Estimates for ideal, clean interfaces

According to estimated r2SCAN+rVV10, a P-4m2 AlGaAs2(100) [zincblende (110)]/Ia-3 La2O3(110) junction has an ideal work of separation (W_sep) of 1.86 J/m².

According to estimated r2SCAN+rVV10, P4/nmm HfSiS(001) on Pm-3m Ca3SnO(100) (remark: this method failed a lab check: work of separation) has an ideal work of separation (W_sep) of 0.74 J/m².

At the estimated r2SCAN+rVV10 level, an I4_1/amd ZrSiO4(100)/P6_3mc InN(10-10) junction shows an ideal work of separation (W_sep) of 0.96 J/m².

At the estimated r2SCAN+rVV10 level, a Pmmn Cu3Ge(001)/P6_3/mmc Na3P(10-10) junction (remark: this method failed a lab check: work of separation) shows an ideal work of separation (W_sep) of 0.97 J/m².

According to estimated r2SCAN+rVV10, a P4/mbm Nb3B2(110)/Pm-3m LaZn(110) junction has an ideal work of separation (W_sep) of 3.38 J/m².

At the estimated r2SCAN+rVV10 level, a P4/mmm Ba2Nb5O9(001)/Pm-3m PrB6(111) junction shows an ideal work of separation (W_sep) of 1.13 J/m².

At the estimated r2SCAN+rVV10 level, Pm-3m PrB6(111) on P63/mmc Zr(0001) shows an ideal work of separation (W_sep) of 3.44 J/m².

At the estimated r2SCAN+rVV10 level, a film of Bi(0001) on LaPO4(010) (monazite type) (remark: this method failed a lab check: a work of adhesion's change between two substrates) shows a separation work of 0.31 J/m².

According to estimated r2SCAN+rVV10, Pnma SrRuO3(100) on R-3c LaCuO3(01-12) has an ideal work of separation (W_sep) of 2.85 J/m².

According to estimated r2SCAN+rVV10, P63/mmc Tm(0001) on P63/mcm Hf5Ge3(0001) has an ideal work of separation (W_sep) of 3.02 J/m².

According to estimated r2SCAN+rVV10, R32 Ni3S2(10-11) on I4/mmm Gd2BiO2(001) has an ideal work of separation (W_sep) of 3.07 J/m².

According to estimated r2SCAN+rVV10, a P-6m2 MoP(10-10)/Pa-3 MgTe2(100) junction (remark: this method failed a lab check: work of separation) has an ideal work of separation (W_sep) of 0.83 J/m².

At the estimated r2SCAN+rVV10 level, C2/m Ni3Sn4(001) on Pm-3m FeRh(100) shows an ideal work of separation (W_sep) of 3.27 J/m².

At the estimated r2SCAN+rVV10 level, P63/mmc Zr(10-11) on Pna21 BiInO3(010) (remark: this method failed a lab check: work of separation) shows an ideal work of separation (W_sep) of 4.68 J/m².

At the estimated r2SCAN+rVV10 level, a film of CuAu(101) on SnO2-ended BaSnO3(001) (cubic perovskite type) (remark: this method failed a lab check: a work of adhesion's change between two substrates) shows a separation work of 1.42 J/m².

At the estimated r2SCAN+rVV10 level, Fm-3m Ir(100) on P63/mmc Ru(10-10) shows an ideal work of separation (W_sep) of 6.27 J/m².

At the estimated r2SCAN+rVV10 level, I4/mcm W5Si3(110) on P-3m1 MgI2(01-11) (remark: this method failed a lab check: work of separation) shows an ideal work of separation (W_sep) of 0.93 J/m².

According to estimated r2SCAN+rVV10, a film of CuAu(101) on MgWO4(−111) (wolframite type) (remark: this method failed a lab check: a work of adhesion's change between two substrates) has a separation work of 0.6 J/m².

According to estimated r2SCAN+rVV10, a Fm-3m ScSe(100)/Fm-3m ThSe(100) junction has an ideal work of separation (W_sep) of 0.58 J/m².

According to estimated r2SCAN+rVV10, a film of Cu3Au(111) on Ta2O5(110) (B-type pentoxide type) (remark: this method failed a lab check: a work of adhesion's change between two substrates) has a separation work of 1 J/m².

According to estimated r2SCAN+rVV10, a Pnma ZrGe(110)/Pm-3m PbTiO3(100) junction (remark: this method failed a lab check: work of separation) has an ideal work of separation (W_sep) of 1.61 J/m².

According to estimated r2SCAN+rVV10, Cmcm ZrSi2(021) on Pnma LaScO3(001) (remark: this method failed a lab check: work of separation) has an ideal work of separation (W_sep) of 1.35 J/m².

According to estimated r2SCAN+rVV10, a Pm-3m KMgH3(110)/Fd-3m MgAl2O4(110) junction has an ideal work of separation (W_sep) of 1.91 J/m².

According to estimated r2SCAN+rVV10, a film of La(001) on Al-ended LiAlO2(101) (γ-LiAlO2 type) (remark: this method failed a lab check: a work of adhesion's change between two substrates) has a separation work of 2.01 J/m².

At the estimated r2SCAN+rVV10 level, a Pm-3m ScPt3(100)/P6_3/mcm Hf5Ge3(0001) junction shows an ideal work of separation (W_sep) of 5.21 J/m².

At the estimated r2SCAN+rVV10 level, P63/mmc Be(0001) on Pmc21 AlGaN2(110) [wurtzite (10-10)] (remark: this method failed a lab check: work of separation) shows an ideal work of separation (W_sep) of 1.97 J/m².

At the estimated r2SCAN+rVV10 level, a Fm-3m Co2MnSi(110)/P6_3/mmc PtSb(10-11) junction shows an ideal work of separation (W_sep) of 2.74 J/m².

According to estimated r2SCAN+rVV10, Pm-3m TmTl(111) on P63/mmc Nb2GaC(0001) has an ideal work of separation (W_sep) of 3.08 J/m².

According to estimated r2SCAN+rVV10, a Pnma Ir2Si(100)/I4_1/amd YSi2(001) junction has an ideal work of separation (W_sep) of 5.2 J/m².

According to estimated r2SCAN+rVV10, an I4_1/amd Sn(110)/Fm-3m Th(111) junction has an ideal work of separation (W_sep) of 2.32 J/m².

According to estimated r2SCAN+rVV10, a P2_13 CoSi(110)/Fm-3m LaP(100) junction (remark: this method failed a lab check: work of separation) has an ideal work of separation (W_sep) of 1.68 J/m².

At the estimated r2SCAN+rVV10 level, a Pm-3m CoAl(110)/P6_3/mmc Sr(10-10) junction shows an ideal work of separation (W_sep) of 2.04 J/m².